{"formula": "cubic LiCl(100) on a cubic CaSe(100) substrate, lattice match 2", "xc": "ML-r²SCAN+rVV10 with HSE06 band edges", "valence band discontinuity ΔE_v (positive if higher in the film) [eV]": -2.95}
{"formula": "6H SiC(0001)B on a cubic NaCl(100) substrate", "xc": "ML-r²SCAN+rVV10 with HSE06 band edges", "valence band discontinuity ΔE_v (positive if higher in the film) [eV]": 3.06}
{"formula": "tetragonal PbClF(001) on a rhombohedral ZnGeO3(0001) substrate", "xc": "ML-r²SCAN+rVV10 with HSE06 band edges", "valence band discontinuity ΔE_v (positive if higher in the film) [eV]": -0.73}
{"formula": "cubic CdF2(110) on a tetragonal HfO2(001) substrate", "xc": "ML-r²SCAN+rVV10 with HSE06 band edges", "valence band discontinuity ΔE_v (positive if higher in the film) [eV]": -1.71}
{"formula": "orthorhombic YFeO3(001) on a cubic CdSe(110) substrate", "xc": "ML-r²SCAN+rVV10 with HSE06 band edges", "valence band discontinuity ΔE_v (positive if higher in the film) [eV]": -1.02}
{"formula": "monoclinic As2Te3(100) on a zinc-blende ZnTe(100) substrate", "xc": "ML-r²SCAN+rVV10 with HSE06 band edges", "valence band discontinuity ΔE_v (positive if higher in the film) [eV]": -0.42}
{"formula": "orthorhombic SrBi2Ta2O9(110) on a zircon-type HfSiO4(101) substrate", "xc": "ML-r²SCAN+rVV10 with HSE06 band edges", "valence band discontinuity ΔE_v (positive if higher in the film) [eV]": 0.26}
{"formula": "I4/mmm Ca4Bi2O(001) on P-3m1 BaMg2Bi2(10-11)", "xc": "ML-r²SCAN+rVV10 with HSE06 band edges", "valence band discontinuity ΔE_v (positive if higher in the film) [eV]": -0.19}